Crystal & Symmetry & System & Theory & Remark & Result \\
\hline
beta-sodium gallate & - & - & ML-r2SCAN+rVV10 & - & isotropic average of the lattice thermal conductivity tensor at 300 K without isotopic disorder (phonon Boltzmann equation, r2SCAN meta-GGA) 9.9 W m⁻¹ K⁻¹ \\
SnBiO2N & P-1 & (001) surface & ML-r2SCAN+rVV10 & - & surface energy 0.56 J/m2 \\
Hf2Zr2Si7Mo & R-3m & - & ML-r2SCAN & - & plasma energy ħω_p 3.19 eV \\
hexagonal Zn(0001) on top of tetragonal CuGaTe2(110) & - & - & ML-r2SCAN+rVV10 with HSE06 band edges & this method failed a lab check & n-SBH 0.77 eV \\
Hg4SbI5 & C2/m & - & ML-r2SCAN+rVV10 & - & hole eff. mass 0.42 m_e \\
cubic CuI(110)/cubic CaF2(110) stack, fit 2 & - & - & ML-r2SCAN+rVV10 with HSE06 band edges & - & valence band step from CaF2 to CuI 4.72 eV \\
Fe9Sn & P-1 & - & ML-r2SCAN & - & formation energy per atom 0.04 eV per atom \\
Sc7Y9 (20-21) & P321 & - & ML-r2SCAN & - & surface energy 1.12 J/m2 \\
P42/mnm IrO2(100) on Pbcm TlF(100) & - & - & ML-r2SCAN+rVV10 with HSE06 band edges & this method failed a lab check & n-SBH 2.08 eV \\
Mg2MnO3 & Immm & - & ML-r2SCAN+U & - & hole eff. mass 3.06 m_e \\
β-AlGaO3/β-Al0.5In0.5GaO3 on β-In0.25Ga1.75O3(010) & - & - & an ML model of a dielectric-dependent hybrid+SOC & this method failed a lab check & conduction band step from β-AlGaO3 to β-Al0.5In0.5GaO3 -1.06 eV \\
amorphous Ta47Si45Y8 oxynitride with 36% N & - & - & an ML model of a learned potential & - & mass density 5.55 g/cm^3 \\
mercuric chromate (HgCrO4) & Pnma & - & ML-r2SCAN & - & isotropic average of the lattice thermal conductivity tensor at 300 K without isotopic disorder (phonon Boltzmann equation, r2SCAN meta-GGA) 1.03 W m⁻¹ K⁻¹ \\
Ti3AlC2 on AlGaAs2(110) & - & - & ML-r2SCAN & - & energy per unit interface area -0.34 J/m2 \\
Pt(001)/TiC(001) (rock salt type) interface & - & - & ML-r2SCAN+rVV10 & this method failed a lab check & ideal work of separation 3.59 J/m2 \\
Ca3In on amorphous HfSiO4 & - & - & ML-r2SCAN & a learned potential made the glass; this method failed a lab check & effective workfunction Φ_eff 3.64 eV \\
Hg2SiSe4 & I-42m & - & ML-HSE06 & - & optical permittivity ε_opt 7.22 \\
Sr(001)/YAlO3(100) (orthorhombic perovskite type) interface & - & - & ML-r2SCAN+rVV10 with HSE06 band edges & - & n-SBH 2.15 eV \\
LiAlB14 & Imma & - & ML-HSE06 & - & optical permittivity ε_opt 7.92 \\
Hf3Sc6Ir4Rh9W2 (010) & Cmmm & - & ML-r2SCAN & - & DFT-r2SCAN CH3 adsorption energy 0.16 eV \\
ZrRu2/H-terminated diamond(111) & - & - & ML-r2SCAN with HSE06 band edges & this method failed a lab check & n-SBH 3.73 eV \\
Sb(0001)/CaTiO3(100) (orthorhombic perovskite type) interface & - & - & ML-r2SCAN+rVV10 with HSE06 band edges & - & n-SBH 0.65 eV \\
BaBAsS4 & Imm2 & - & ML-r2SCAN and r2SCAN+rVV10 & - & low-frequency dielectric constant 9.5 \\
ScGaP (210) & Pnma & - & ML-r2SCAN & - & surface energy 0.73 J/m2 \\